The following values are all machine-learning estimates of the named functional's results, rather than calculations or measurements. Some random noise has been added.

The surrogate r2SCAN number for the relaxed work of adhesion of Cd(0001) in contact with B-ended CuAl2-type Ta2B(001) across an interface containing 0.54 ML of F (remark: not checked against measurements) is about 0.3 J/m².
At the surrogate r2SCAN+rVV10 level, the interfacial work of separation (both surfaces relaxed, impurity retained by the one that binds it more strongly) for a film of Sb(0001) on A-type sesquioxide-type La2O3(0001) with C at an areal density of 5.8 nm^-2 at the interface (remark: this method failed a lab check: a work of adhesion's change between two substrates) is about 0.3 J/m².
Surrogate r2SCAN work of separation (relaxed separated slabs minus the joined interface, per unit area, with the impurity on its preferred side) for Si-ended X1 oxyorthosilicate-type La2SiO5(010) covered first with Cl at a dose of 5.7e14 cm^-2 and then with Nb(110) (remark: not checked against measurements): about 0.1 J/m2.
In this work, the work of separation after relaxation for Sn(100) bonded to lithiophosphate-type Li3PO4(110) with an amount of S equivalent to 0.58 ML in between (remark: this method failed a lab check: a work of adhesion's change between two substrates) at the surrogate r2SCAN+rVV10 level is 0.2 J/m2.
In this work, the relaxed work of adhesion for the Mg(0001)/Ti-ended Ti2AlN(0001) (211 MAX structure) interface with N at a coverage of 0.42 ML (remark: not checked against measurements) at the surrogate r2SCAN level is 2.6 J/m².
At the surrogate r2SCAN level, the film-substrate work of separation (including relaxation, with the impurity remaining on the surface where it is more stable) for the Pd(111)/rock salt-type NbN(001) boundary decorated with O at 7.2 atoms per nm² (remark: not checked against measurements) is 0.84 J/m2.
Within the surrogate r2SCAN+rVV10 approximation, the impurity-modified work of separation for TiN(001) on WSi2(001) (molybdenum disilicide structure) with O at a coverage of 0.20 ML between them (remark: this method has passed no lab check, and failed one on pairs that react) takes the value about 2.3 J/m².
For the AgMg(110)/ZrO2(111) (baddeleyite structure) interface after the addition of Cr at a coverage of 0.25 ML (remark: this method failed a lab check: a work of adhesion's change between two substrates), the surrogate r2SCAN+rVV10 relaxed work of separation is about 0.9 J/m2.
When a film of Au(001) on rutile-type IrO2(100) with B at an areal density of 4.7 nm^-2 at the interface (remark: not checked against measurements) is treated with surrogate r2SCAN, the work of adhesion (energy per area to part the interface into relaxed surfaces, leaving the impurity where the energy is lower) is 0.88 J/m2.
Modelling the Ir(001)/rhenium trioxide-type ReO3(110) interface with 11.0 atoms/nm² of H (remark: this method has passed no lab check, and failed one on pairs that react) with surrogate r2SCAN+rVV10, one finds that the relaxed work of separation (impurity left on the energetically preferred surface) is 0.4 J/m².
We report the surrogate r2SCAN+rVV10 relaxed separation energy per unit area for Rh(111) in contact with PdCoO2(01-12) (delafossite structure) across an interface containing Cr at an areal density of 11.6 nm^-2 (remark: this method has passed no lab check, and failed one on pairs that react) as 3.9 J/m².
Note that the surrogate r2SCAN film-substrate work of separation (including relaxation, with the impurity remaining on the surface where it is more stable) for niobium monoxide-type NbO(110) coated with W(110), with 9.0 atoms of F per square nanometre at the boundary (remark: not checked against measurements) is about 0.2 J/m².
Next is Rh(001) bonded to spinel-type ZnAl2O4(001) with Cl impurities at 4.6e14 cm⁻² in between (remark: this method failed a lab check: a work of adhesion's change between two substrates), where surrogate r2SCAN+rVV10 puts the work of separation after relaxation at 0.58 J/m².
Modelling a layer of Pd(111) on a substrate of HfO2(111) (baddeleyite structure) with an amount of N equivalent to 0.40 ML sandwiched between them (remark: not checked against measurements) with surrogate r2SCAN, one finds that the film-substrate work of separation (including relaxation, with the impurity remaining on the surface where it is more stable) is 0.5 J/m2.
For the relaxed separation work (lower of the values for leaving the impurity on the film or on the substrate) of an interface holding 7.5 atoms of S per square nanometre between Ta(110) and AlN(11-20) (wurtzite structure) (remark: not checked against measurements), surrogate r2SCAN yields 0.12 J/m2.
According to surrogate r2SCAN+rVV10, the separation energy per unit area (after relaxation, impurity kept on the side that minimizes the energy) for the Rh(111)/LaScO3(001) (orthorhombic perovskite structure) junction incorporating N at a coverage of 0.67 ML (remark: this method failed a lab check: a work of adhesion's change between two substrates) equals about 0.6 J/m2.
